# Surrogate-model predictions for materials that may not exist (not calculations)

Within ML-r2SCAN, amorphous Hf0.62Y0.38O1.143N0.445 (remark: a learned potential made the glass) is found to have a static relative permittivity of 21.5. amorphous 72SnO2-20SiO2-8WO3 (mol%) was studied in ML-r2SCAN (remark: a learned potential made the glass), where its static relative permittivity equals 12.1. amorphous Ge38Sb14Se48 was studied in ML-r2SCAN (remark: a learned potential made the glass), where its static relative permittivity equals 21.9. amorphous Ba42P24Al22Zn12 oxide was studied in ML-r2SCAN (remark: a learned potential made the glass), where its static relative permittivity equals 10.7. Within ML-r2SCAN, amorphous 59Y2O3-36Nb2O5-5Al2O3 (mol%) (remark: a learned potential made the glass) is found to have a static relative permittivity of 20.6. Within ML-r2SCAN, amorphous Co92La8 oxide (remark: a learned potential made the glass) is found to have a static relative permittivity of 15.0. amorphous Ge30As18Te52 was studied in ML-r2SCAN (remark: a learned potential made the glass), where its static relative permittivity equals 23.2. Within ML-r2SCAN, amorphous Ba73Ir27 oxide (remark: a learned potential made the glass) is found to have a static relative permittivity of 14.9. amorphous 77.1HfO2-11.7Lu2O3-11.2SiO2 (mol%) was studied in ML-r2SCAN (remark: a learned potential made the glass), where its static relative permittivity equals 16.3. Within ML-r2SCAN, amorphous Si0.6Ba0.4O0.492N0.738 (remark: a learned potential made the glass) is found to have a static relative permittivity of 12.3. Within ML-r2SCAN, amorphous 92TiO2-8ZrO2 (mol%) (remark: a learned potential made the glass) is found to have a static relative permittivity of 31.9. amorphous 83SnO2-17MgO (mol%) was studied in ML-r2SCAN (remark: a learned potential made the glass), where its static relative permittivity equals 14.1. amorphous Si0.64B0.29Mg0.07O0.714N0.714 was studied in ML-r2SCAN (remark: a learned potential made the glass), where its static relative permittivity equals 5.95. Within ML-r2SCAN, amorphous La46Ge43Te11 (remark: a learned potential made the glass) is found to have a static relative permittivity of 23.0. Within ML-r2SCAN, amorphous 71BaO-14.8Al2O3-14.2La2O3 (mol%) (remark: a learned potential made the glass) is found to have a static relative permittivity of 17.3. amorphous 61.1SnO2-11.4Ga2O3-19.2SiO2-8.4Al2O3 (mol%) was studied in ML-r2SCAN (remark: a learned potential made the glass), where its static relative permittivity equals 11.5. amorphous 56SiO2-34ZnO-10TeO2 (mol%) was studied in ML-r2SCAN (remark: a learned potential made the glass), where its static relative permittivity equals 6.81. amorphous 77HfO2-12SiO2-11TiO2 (mol%) was studied in ML-r2SCAN (remark: a learned potential made the glass), where its static relative permittivity equals 17.3. Within ML-r2SCAN, amorphous 84.4SiO2-12.7B2O3-2.9P2O5 (mol%) (remark: a learned potential made the glass) is found to have a static relative permittivity of 3.72. Within ML-r2SCAN, amorphous As19Sb3Te64Se14 (remark: a learned potential made the glass) is found to have a static relative permittivity of 29.3. amorphous Si52Ba34Te14 oxide was studied in ML-r2SCAN (remark: a learned potential made the glass), where its static relative permittivity equals 9.6. Within ML-r2SCAN, amorphous Si0.57B0.26Ti0.17O1.36N0.34 (remark: a learned potential made the glass) is found to have a static relative permittivity of 6.04. amorphous Mo86Al14 oxide was studied in ML-r2SCAN (remark: a learned potential made the glass), where its static relative permittivity equals 10.9. amorphous Y0.46Ti0.41Sr0.13O0.476N0.776 was studied in ML-r2SCAN (remark: a learned potential made the glass), where its static relative permittivity equals 22.2. Within ML-r2SCAN, amorphous Sn36Al33La31 oxide (remark: a learned potential made the glass) is found to have a static relative permittivity of 15.8. Within ML-r2SCAN, amorphous 63SiO2-24B2O3-13Al2O3 (mol%) (remark: a learned potential made the glass) is found to have a static relative permittivity of 4.12. Within ML-r2SCAN, amorphous 74ZnO-15.6Ga2O3-10.4ZrO2 (mol%) (remark: a learned potential made the glass) is found to have a static relative permittivity of 13.5. Within ML-r2SCAN, amorphous Si48Hf37N15 oxide (remark: a learned potential made the glass) is found to have a static relative permittivity of 8.1. amorphous Al77Ni23 oxynitride with 25% N was studied in ML-r2SCAN (remark: a learned potential made the glass), where its static relative permittivity equals 9.9. Within ML-r2SCAN, amorphous 82.3MgO-10.4TiO2-4.2Al2O3-3.1HfO2 (mol%) (remark: a learned potential made the glass) is found to have a static relative permittivity of 11.9. amorphous 58GeO2-42TiO2 (mol%) was studied in ML-r2SCAN (remark: a learned potential made the glass), where its static relative permittivity equals 10.7. amorphous 31.8B2O3-23.3Ta2O5-45GeO2 (mol%) was studied in ML-r2SCAN (remark: a learned potential made the glass), where its static relative permittivity equals 8.1.